Machine-learned estimates follow: all values approximate what the named method would give, and none is a calculation or measurement. Some random noise has been added.

If ML-estimated hybrid DFT (HSE06) is used for the cadmium-nitrogen pair (Cd_Si–N_O) in alpha-quartz SiO₂, the resulting binding energy Eb for neutral defects (> 0 is attractive) is 1.3 eV.
When Ag(001) on Al2O3(0001) (corundum structure) with an amount of H equivalent to 0.58 ML trapped beneath the film (remark: not checked against measurements) is treated with ML-estimated DFT (r2SCAN), the work of separation after relaxation is 0.4 J/m^2.
ML-estimated DFT (r2SCAN) | Nb(110) deposited over an amount of S equivalent to 0.62 ML on NbB(111) (CrB structure) (remark: not checked against measurements) | film-substrate work of separation (including relaxation, with the impurity remaining on the surface where it is more stable) | about 1.5 J/m^2
ML-estimated DFT (r2SCAN) predicts the relaxed adhesion energy (work per area to split the interface, minimized over which surface keeps the impurity) for the Al(111)/TaN(11-20) (ε-TaN structure) boundary decorated with C at a coverage of 0.89 ML (remark: not checked against measurements) to be about 1.2 J/m^2.
Going by ML-estimated DFT (r2SCAN), the best-site segregation energy (interface minus semiconductor interior) for Bi occupying one Si site at the interface that SiGe(001) forms with OsO2 (relaxed from COD 9007542) (remark: an idealized interface) should be about -1.50 eV.
For the interfacial segregation energy (energy at the preferred interface site, taking the semiconductor interior as zero) for Si at a site normally held by Ge in the interfacial region of ErSi/Ge(110) (remark: an idealized interface), the ML-estimated DFT (r2SCAN) value is about -0.5 eV.
This section concerns the Ag-Cr pair (Ag_i–Cr_i) in zinc-blende ZnTe, whose E_bind (energy cost of separating the pair) for neutral defects in ML-estimated hybrid DFT (HSE06) is about 0.8 eV.
What does ML-estimated DFT (r2SCAN) give for the dopant segregation energy of Mg at a site normally held by Si at the interface of Si(001) with an overlayer of TiRh3 (remark: an idealized interface)? -3.6 eV.
Evaluating the relaxed separation energy per unit area for Ta(110) deposited over O at 2.2 atoms per nm² on LiYF4(101) (scheelite structure) (remark: this method failed a lab check: a work of adhesion's change between two substrates) with ML-estimated r2SCAN+rVV10 gives about 0.61 J/m^2.
This section concerns Ta(i)–Ti(i) in diamond cubic Si, whose binding energy for neutral pair from neutral constituents (energy released on pairing) in ML-estimated hybrid DFT (HSE06) is 1.06 eV.
System: a defect pair of substitutional Sb on the Ge site and substitutional As on the Si site (Sb_{Ge}–As_{Si}) in zincblende Si₀.₅Ge₀.₅ (an ordered alloy); functional: ML-estimated hybrid DFT (HSE06); binding energy (positive if they attract) (between neutral defects): 0.45 eV.
Evaluating the pair binding energy (neutral pair from neutral constituents, energy released on pairing) for a complex of tin replacing gallium and gold replacing gallium (Sn_Ga–Au_Ga) in wurtzite gallium nitride with ML-estimated hybrid DFT (HSE06) gives 2.5 eV.
Here the pair dissociation energy (energy needed to split the neutral pair into isolated neutral defects) for the 1NN complex of the Zn adatom with a single S adatom in 1L-MoS2 is given by ML-estimated hybrid DFT (HSE06) as 2.1 eV.
As for Be on Si's site next to Ta on Si's site in 3C-SiC (F-43m), the binding energy Eb (> 0 is attractive) for neutral pair from neutral constituents with ML-estimated hybrid DFT (HSE06) comes out at about 2.3 eV.
ML-estimated hybrid DFT (HSE06) predicts the association energy (neutral pair from neutral constituents, > 0 is attractive) for an Au–Co defect pair (Au_Si–Co_Si) in Si to be 0.2 eV.
The value we adopt for the ML-estimated DFT (r2SCAN) work of separation (relaxed, with the impurity staying on whichever surface gives the lower energy) of the La(111)/TiN(001) (rock salt structure) interface after the addition of 12.3 O atoms per square nanometre (remark: not checked against measurements) is 0.6 J/m^2.
Modelling the Sc interstitial where CuAl2 meets Si(001) (remark: an idealized interface) with ML-estimated DFT (r2SCAN), one finds that the best-site segregation energy (interface minus semiconductor interior) is -2.3 eV.
